{"formula": "cubic MgSe(100) on an orthorhombic PbZrO3(011) substrate", "xc": "ML-r²SCAN+rVV10", "remark": "this method failed a lab check", "work of separation W_sep [J/m2]": 0.86}
{"formula": "cubic KTaO3(110) on a rhombohedral CuRhO2(01-12) substrate", "xc": "ML-r²SCAN+rVV10", "remark": "this method failed a lab check", "work of separation W_sep [J/m2]": 1.22}
{"formula": "Cmcm YSi(010) on P-3m1 MgI2(0001)", "xc": "ML-r²SCAN+rVV10", "remark": "this method failed a lab check", "work of separation W_sep [J/m2]": 0.36}
{"formula": "monoclinic La2SiO5(010) on a cubic Si(100) substrate, fit 3", "xc": "ML-r²SCAN+rVV10", "remark": "this method failed a lab check", "work of separation W_sep [J/m2]": 1.14}
{"formula": "R-3m YOF(0001) on I-42m Cu2WS4(001)", "xc": "ML-r²SCAN+rVV10", "remark": "this method failed a lab check", "work of separation W_sep [J/m2]": 0.26}
{"formula": "cubic VIr3(110) on a cubic La2O3(110) substrate", "xc": "ML-r²SCAN+rVV10", "remark": "this method failed a lab check", "work of separation W_sep [J/m2]": 2.44}
{"formula": "Pm-3m ZrRh3(100) on Fm-3m RbCl(100)", "xc": "ML-r²SCAN+rVV10", "remark": "this method failed a lab check", "work of separation W_sep [J/m2]": 0.63}
{"formula": "orthorhombic CaTiO3(010) on an orthorhombic BaTiO3(010) substrate, fit 3", "xc": "ML-r²SCAN+rVV10", "remark": "this method failed a lab check", "work of separation W_sep [J/m2]": 1.73}
{"formula": "P63/mmc BN(0001) on P-3m1 CaCd2As2(0001), fit 2", "xc": "ML-r²SCAN+rVV10", "remark": "this method failed a lab check", "work of separation W_sep [J/m2]": 0.37}
{"formula": "hexagonal CdS(10-10) on an orthorhombic BaI2(101) substrate", "xc": "ML-r²SCAN+rVV10", "remark": "this method failed a lab check", "work of separation W_sep [J/m2]": 0.41}
{"formula": "cubic Ge(100) on a monoclinic ScNbO4(110) substrate", "xc": "ML-r²SCAN+rVV10", "remark": "this method failed a lab check", "work of separation W_sep [J/m2]": 0.80}
{"formula": "hexagonal Hf(0001) on a tetragonal AgAlTe2(103) substrate, fit 2", "xc": "ML-r²SCAN+rVV10", "remark": "this method failed a lab check", "work of separation W_sep [J/m2]": 2.28}
{"formula": "Imm2 Cu2GeTe3(121) on Pm-3m Sc3InN(111)", "xc": "ML-r²SCAN+rVV10", "remark": "this method failed a lab check", "work of separation W_sep [J/m2]": 2.26}
{"formula": "tetragonal SrZnF4(112) on a tetragonal CuMnAs(001) substrate", "xc": "ML-r²SCAN+rVV10", "remark": "this method failed a lab check", "work of separation W_sep [J/m2]": 1.10}
{"formula": "F-43m ZnS(100) on P21/c Mg3P2O8(011)", "xc": "ML-r²SCAN+rVV10", "remark": "this method failed a lab check", "work of separation W_sep [J/m2]": 0.59}
{"formula": "P63/mcm Ti5Si3(10-10) on F-43m AlAs(110)", "xc": "ML-r²SCAN+rVV10", "remark": "this method failed a lab check", "work of separation W_sep [J/m2]": 2.52}
{"formula": "cubic Cu(100) on a cubic ZnTe(100) substrate", "xc": "ML-r²SCAN+rVV10", "remark": "this method failed a lab check", "work of separation W_sep [J/m2]": 1.43}
{"formula": "TiSi2(021) [Cmcm] on an orthorhombic BaSi2O5(100) substrate", "xc": "ML-r²SCAN+rVV10", "remark": "this method failed a lab check", "work of separation W_sep [J/m2]": 0.26}
{"formula": "cubic CuI(110) on a cubic GaP(110) substrate", "xc": "ML-r²SCAN+rVV10", "remark": "this method failed a lab check", "work of separation W_sep [J/m2]": 0.73}
{"formula": "rhombohedral RbDyO2(10-14) on an orthorhombic Hf3AlN(001) substrate", "xc": "ML-r²SCAN+rVV10", "remark": "this method failed a lab check", "work of separation W_sep [J/m2]": 1.44}
{"formula": "cubic SiC2N4(111) on a cubic AlP(110) substrate", "xc": "ML-r²SCAN+rVV10", "remark": "this method failed a lab check", "work of separation W_sep [J/m2]": 1.08}
{"formula": "orthorhombic BiGaO3(001) on a hexagonal Ru(0001) substrate, fit 2", "xc": "ML-r²SCAN+rVV10", "remark": "this method failed a lab check", "work of separation W_sep [J/m2]": 1.79}
{"formula": "cubic PrHg(110) on a HfO2(100) [Pca2_1] substrate", "xc": "ML-r²SCAN+rVV10", "remark": "this method failed a lab check", "work of separation W_sep [J/m2]": 1.64}
{"formula": "tetragonal CuAl2(101) on a cubic Li2O(111) substrate", "xc": "ML-r²SCAN+rVV10", "remark": "this method failed a lab check", "work of separation W_sep [J/m2]": 0.61}